# Predictions of a model fitted to DFT for known or invented materials

[ML-r2SCAN] rhombohedral K7Ta(SO4)6 (space group R-3): electron effective mass = 24.2 m₀
[ML-r2SCAN] tetragonal NaBiCd2O4 (space group I-4m2): electron effective mass = 0.259 m₀
[ML-r2SCAN] orthorhombic Rb2SmMoO4(PO4) (space group Ibca): electron effective mass = 4.5 m₀
[ML-r2SCAN+rVV10] monoclinic Na3(TeO3)(OH) (space group P21/m): electron effective mass = 1.41 m₀
[ML-r2SCAN] monoclinic Rb2Zn2OTe2 (space group C2/m): electron effective mass = 0.264 m₀
[ML-r2SCAN+U] triclinic FeAs4O12 (space group P-1): electron effective mass = 8.2 m₀
[ML-r2SCAN+U+rVV10] rhombohedral CaMnIn2Cl6 (space group R-3): electron effective mass = 0.86 m₀
[ML-r2SCAN+rVV10] cubic Rb4Np3US4Cl16 (space group P-43m): electron effective mass = 16.5 m₀
[ML-r2SCAN] monoclinic SrF3 (space group P21/m): electron effective mass = 9.0 m₀
[ML-r2SCAN+rVV10] monoclinic C9H18ClN (space group P21): electron effective mass = 2.8 m₀
[ML-r2SCAN+U+rVV10] Ca3Co2Bi3F13 (space group P-1): electron effective mass = 1.55 m₀
[ML-r2SCAN+U] triclinic Sc3CrAs4O16 (space group P-1): electron effective mass = 6.4 m₀
[ML-HSE06 with spin-orbit coupling where it matters, over all directions] tetragonal KMg2AlO4 (space group I-42m): electron effective mass = 0.41 m₀
[ML-r2SCAN+rVV10] tetragonal HgGa2S2 (space group I-4): electron effective mass = 0.203 m₀
[ML-r2SCAN] trigonal Cs2ReF6 (space group P-3m1): electron effective mass = 38 m₀
[ML-r2SCAN] K3Li(SO4)2 (space group P-3m1): electron effective mass = 0.53 m₀
[ML-r2SCAN+rVV10] triclinic LaVSe4 (space group P-1): electron effective mass = 2.8 m₀
[ML-r2SCAN+rVV10] monoclinic C7H5Br2O2Re (space group P21/m): electron effective mass = 5.4 m₀
[ML-r2SCAN] orthorhombic BaCa2O3 (space group Pnma): electron effective mass = 0.65 m₀
[ML-r2SCAN+rVV10] tetragonal LiAuF4 (space group P-4m2): electron effective mass = 2.51 m₀
[ML-r2SCAN] orthorhombic LiSrBiMoO6 (space group Pna21): electron effective mass = 3.7 m₀
[ML-r2SCAN+rVV10] triclinic Ca11Ta6S26 (space group P1): electron effective mass = 2.01 m₀
[ML-r2SCAN+rVV10] Fr8MgC16N2F8 (space group P21): electron effective mass = 0.89 m₀
[ML-r2SCAN+U] rhombohedral CoFeMo2O6 (space group R3): electron effective mass = 11.5 m₀